| Formula | Symmetry | Method | Resistivity at 300 K [μΩ cm] |
|---|---|---|---|
| Yb3Pt4 | No. 148 | ML-DFT (PBEsol) | 36.2 |
| AlF | No. 148 | ML-DFT (PBEsol) | 30.5 |
| CoIr2S5 | No. 82 | ML-PBEsol + SOC | 105 |
| Th4Cr2Si6CSe2 | No. 139 | ML-r2SCAN meta-GGA | 64 |